Estimated by a model fitted to DFT

A vacant As site paired with a single B atom replacing In at nearest-neighbour distance in In0.5Ga0.5As, with In and Ga in alternate (001) planes (the real alloy is mostly random) was studied in ML-predicted HSE06, where its binding energy for all-neutral constituents equals -0.04 eV. A complex of Se replacing an O atom and Ti at a Hf site in HfZrO4 in Pc (an ordered alloy) was studied in ML-estimated HSE06, where its binding energy at E_F = the conduction band's bottom equals 0.54 eV. Within ML-HSE06, Al on C's site next to Mg on C's site in 4H-SiC in P63mc (remark: shallow levels aren't counted) is found to have a charge transition level (-2/-3) below the conduction band minimum of 0.22 eV. Within ML-r2SCAN, Br on the O site paired with a O vacancy in charge state +1 in MgO in Fm-3m (rock-salt) is found to have a migration barrier of 4.53 eV.